A fitted model's guesses

1. olivine-type Mg2SiSe4, As_Se, in the growth that favours it most: ML-r²SCAN with HSE06 band edges (remark: further charges may be stable) defect formation energy with E_F halfway between the VBM and CBM 1.19 eV
2. AgAlTi2O6 (space group P21/m), V_Al, in the growth that favours it most: ML-r²SCAN with HSE06 band edges (remark: further charges may be stable) defect formation energy with E_F halfway between the VBM and CBM 1.46 eV
3. YGaO3 (space group C2/c), Ni on Ga's site: an ML model of the study of a defect (r²SCAN, against HSE06's band edges, with one trapped carrier's self-interaction removed) (remark: further charges may be stable) defect formation energy at mid-gap under the most favorable growth conditions 0.83 eV
4. Hg4TeSe3S12 (space group P-3m1), Li_Hg, in the growth that favours it most: ML-r²SCAN with HSE06 band edges (remark: further charges may be stable) defect formation energy with E_F halfway between the VBM and CBM 0.13 eV
5. K2CeTe3O12 (space group P-31c), Cu_i, in the growth that favours it most: ML-r²SCAN with HSE06 band edges (remark: further charges may be stable) defect formation energy with E_F halfway between the VBM and CBM 0.32 eV
6. Hf3O3N2 (space group Cm), O_N, in the growth that favours it most: ML-r²SCAN with HSE06 band edges (remark: further charges may be stable) defect formation energy with E_F halfway between the VBM and CBM -0.10 eV
7. chalcopyrite BeSnP2, Pr_Sn, in the growth that favours it most: ML-r²SCAN with HSE06 band edges (remark: further charges may be stable) defect formation energy with E_F halfway between the VBM and CBM 2.51 eV
8. CaSb2O6 (space group P-31m), H_i, in the growth that favours it most: ML-r²SCAN with HSE06 band edges (remark: further charges may be stable) defect formation energy with E_F halfway between the VBM and CBM -0.05 eV
9. TaNbO4 (space group C2/m), I_i: an ML model of the study of a defect (r²SCAN, against HSE06's band edges) (remark: further charges may be stable) defect formation energy at mid-gap under the most favorable growth conditions 2.79 eV
10. BaB2Ge2O8 (space group P21/c), V_Ba, in the growth that favours it most: ML-r²SCAN with HSE06 band edges (remark: further charges may be stable) defect formation energy with E_F halfway between the VBM and CBM 2.05 eV
11. BaTi4O9 (space group Pmmn), H_i: an ML model of the study of a defect (r²SCAN, against HSE06's band edges, with one trapped carrier's self-interaction removed) (remark: further charges may be stable) defect formation energy at mid-gap under the most favorable growth conditions -0.15 eV
12. PbSe (space group Fm-3m), H_i: an ML model of the study of a defect (r²SCAN+rVV10, against HSE06's band edges) (remark: further charges may be stable) defect formation energy at mid-gap under the most favorable growth conditions 1.72 eV
13. Ge (space group Fd-3m), Li_i, in the growth that favours it most: ML-r²SCAN with HSE06 band edges (remark: further charges may be stable) defect formation energy with E_F halfway between the VBM and CBM 0.55 eV
14. ZnSn2O5 (space group Cmcm), Ge_Sn, in the growth that favours it most: ML-r²SCAN with HSE06 band edges (remark: further charges may be stable) defect formation energy with E_F halfway between the VBM and CBM 0.32 eV
15. SrGaAsSe (space group R3m), V_Ga, in the growth that favours it most: ML-r²SCAN+rVV10 with HSE06 band edges (remark: further charges may be stable) defect formation energy with E_F halfway between the VBM and CBM 2.08 eV
16. Zn2SnO4 (space group Cmmm), As_Sn, in the growth that favours it most: ML-r²SCAN with HSE06 band edges (remark: further charges may be stable) defect formation energy with E_F halfway between the VBM and CBM -0.55 eV